Machine-learning estimates, not calculations

hexagonal Ti₅Si₃(0001)/monoclinic SrSiO₃(10-1) stack | surrogate r2SCAN+rVV10 (remark: this method failed a lab check: work of separation) | ideal work of separation (W_sep) 1.23 J/m²
AlB2-type YSi₂(10-11)/orthorhombic LaFeO₃(100) stack | surrogate r2SCAN+rVV10 (remark: this method failed a lab check: work of separation) | ideal work of separation (W_sep) 1.41 J/m²
α-Pa(110)/rock-salt PaAs(100) stack | surrogate r2SCAN+rVV10 | ideal work of separation (W_sep) 2.73 J/m²
orthorhombic ZrSi(001)/c-BN(110) stack | surrogate r2SCAN+rVV10 (remark: this method failed a lab check: work of separation) | ideal work of separation (W_sep) 1.75 J/m²
Ru(0001) on B-ended MgB2(10−14) (aluminium diboride structure) | surrogate r2SCAN+rVV10 (remark: this method has passed no lab check, and failed one on pairs that react) | separation work 3.71 J/m²
Fm-3m Au(111) on Cmcm ZrGe2(010) | surrogate r2SCAN+rVV10 | ideal work of separation (W_sep) 2.35 J/m²
cubic CuI(111)B/orthorhombic Ag₅SbS₄(110) stack | surrogate r2SCAN+rVV10 | ideal work of separation (W_sep) 0.45 J/m²
tetragonal Ti₅Se₄(100)/tetragonal Mo₂B(101) stack | surrogate r2SCAN+rVV10 | ideal work of separation (W_sep) 2.45 J/m²
orthorhombic BaZnF₄(010)/orthorhombic PbBi₂S₄(001) stack | surrogate r2SCAN+rVV10 | ideal work of separation (W_sep) 0.31 J/m²
cementite-type Cr₃C(010)/tetragonal Sn(100) stack | surrogate r2SCAN+rVV10 | ideal work of separation (W_sep) 3.56 J/m²
Os(0001) deposited on SnO₂(110) | surrogate r2SCAN+rVV10 (remark: this method failed a lab check: a work of adhesion's change between two substrates) | separation work 2.03 J/m²
hexagonal Mg(0001)/cubic LaP(100) stack | surrogate r2SCAN+rVV10 (remark: this method failed a lab check: work of separation) | ideal work of separation (W_sep) 0.9 J/m²
orthorhombic TiGe₂(010)/orthorhombic Ag₅SbS₄(110) stack | surrogate r2SCAN+rVV10 (remark: this method failed a lab check: work of separation) | ideal work of separation (W_sep) 1.17 J/m²
P6/mmm YGa2(0001) on Im-3m Li(111) | surrogate r2SCAN+rVV10 | ideal work of separation (W_sep) 1.93 J/m²
P-3m1 Co2AlSi2(0001) on R-3m As(0001) | surrogate r2SCAN+rVV10 | ideal work of separation (W_sep) 0.78 J/m²
monoclinic PbTi₃O₇(101)/c-BN(110) stack | surrogate r2SCAN+rVV10 | ideal work of separation (W_sep) 0.87 J/m²
tetragonal Zr₂Si(211)/tetragonal Rb₂HgO₂(001) stack | surrogate r2SCAN+rVV10 (remark: this method failed a lab check: work of separation) | ideal work of separation (W_sep) 0.33 J/m²
rhombohedral SbI₃(0001)/wurtz-stannite Cu₂CdSiS₄(010) stack | surrogate r2SCAN+rVV10 | ideal work of separation (W_sep) 0.25 J/m²
cubic AuZn(111)/hexagonal Ru₇B₃(0001) stack | surrogate r2SCAN+rVV10 | ideal work of separation (W_sep) 3.63 J/m²
cubic ScPtSb(110)/orthorhombic NaAlF₄(010) stack | surrogate r2SCAN+rVV10 | ideal work of separation (W_sep) 0.39 J/m²
fcc Co(110)/fcc Ag(111) stack | surrogate r2SCAN+rVV10 | ideal work of separation (W_sep) 2.71 J/m²
cubic BaMoO₃(100)/antifluorite K₂Te(111) stack | surrogate r2SCAN+rVV10 (remark: this method failed a lab check: work of separation) | ideal work of separation (W_sep) 0.52 J/m²
P63/mmc MoSe2(0001) on Immm CsO(010) | surrogate r2SCAN+rVV10 | ideal work of separation (W_sep) 0.42 J/m²
Al₃Sc(111) deposited on LaAlO₃(10−10) | surrogate r2SCAN+rVV10 (remark: this method failed a lab check: a work of adhesion's change between two substrates) | separation work 1.29 J/m²